A fitted model's guesses for real and hypothetical materials (not first-principles results):

Q: What does ML-HSE give for ZrSb₂S₇ in Fddd?
A: The clamped-ion dielectric permittivity ε(∞) is 7.52.

Task: estimate the ML-r²SCAN result for NaBaAlTeO6 in P4/nmm.
Answer: clamped-ion dielectric permittivity ε(∞) 3.75

Q: What does ML-r²SCAN give for Ti₃Zr₃Mg₂Sr₄O₁₈ in P4/mmm?
A: The electronic contribution to the dielectric constant from r2SCAN is 4.80.

Q: What does ML-r²SCAN give for CePbRb₂S₄ in C2/c?
A: The electronic contribution to the dielectric constant from r2SCAN is 6.12.

Q: What does ML-r2SCAN and r2SCAN+rVV10 give for Ca₆Te₅S in C2/m?
A: The clamped-ion dielectric permittivity ε(∞) is 5.73.

Task: estimate the ML-r²SCAN result for Sr3Hg2P10Pt5O40 in C2/m.
Answer: electronic contribution to the dielectric constant from r2SCAN 3.60

Task: estimate the ML-HSE06, on the structure from r2SCAN+U result for Sn₃Ni₃Ag₄Sb₂O₁₆ in Cm.
Answer: clamped-ion dielectric permittivity ε(∞) 3.99

Q: What does ML-r²SCAN give for Ca2Be12Hg3Ge2Te19 in P-1?
A: The electronic contribution to the dielectric constant from r2SCAN is 8.5.